Neural-network predictions for real and hypothetical materials (not calculations)

ML-r2SCAN+rVV10 with HSE06 band edges run on orthorhombic Ca2Ge (011) contacted by orthorhombic HfSi2 (001) (remark: this method failed a lab check) finished: Schottky barrier Φn = 0.57 eV
ML-r2SCAN+rVV10 with HSE06 band edges run on I4/mmm Mn2Au(001) on F-43m AlSb(111)B, fit 3 (remark: this method failed a lab check) finished: Schottky barrier Φn = 1.09 eV
ML-r2SCAN+rVV10 with HSE06 band edges run on tetragonal NbBO4 (110) contacted by rhombohedral Bi3Se4 (0001) (remark: this method failed a lab check) finished: Schottky barrier Φn = 0.48 eV
ML-r2SCAN+rVV10 with HSE06 band edges run on hexagonal InN (0001)A contacted by cubic Cu (111) (remark: this method failed a lab check) finished: Schottky barrier Φn = -0.41 eV
ML-r2SCAN+rVV10 with HSE06 band edges run on cubic ZnTe (110) contacted by orthorhombic NiSi (111) (remark: this method failed a lab check) finished: Schottky barrier Φn = 1.24 eV
ML-r2SCAN+rVV10 with HSE06 band edges run on tetragonal LaCuOSe (102) contacted by hexagonal V2GaC (0001) (remark: this method failed a lab check) finished: Schottky barrier Φn = 1.08 eV
ML-r2SCAN+rVV10 with HSE06 band edges run on R-3m PtCoO2(0001) on R-3c LaAlO3(10-14) (remark: this method failed a lab check) finished: Schottky barrier Φn = 2.45 eV
ML-r2SCAN+rVV10 with HSE06 band edges run on tetragonal GeO2 (100) contacted by cubic BaMoO3 (100) (remark: this method failed a lab check) finished: Schottky barrier Φn = 0.05 eV
ML-r2SCAN+rVV10 with HSE06 band edges run on cubic CsPbF3 (100) contacted by hexagonal Ti2GaN (0001) (remark: this method failed a lab check) finished: Schottky barrier Φn = 1.60 eV
ML-r2SCAN+rVV10 with HSE06 band edges run on cubic Li2AgSb (110) contacted by trigonal Sc2C (0001) (remark: this method failed a lab check) finished: Schottky barrier Φn = 0.68 eV
ML-r2SCAN+rVV10 with HSE06 band edges run on cubic Na2O (111) contacted by hexagonal WC (11-20) (remark: this method failed a lab check) finished: Schottky barrier Φn = 1.22 eV
ML-r2SCAN+rVV10 with HSE06 band edges run on SiC (110) [F-43m] contacted by cubic HoAs (100) (remark: this method failed a lab check; 4f levels left out) finished: Schottky barrier Φn = 0.64 eV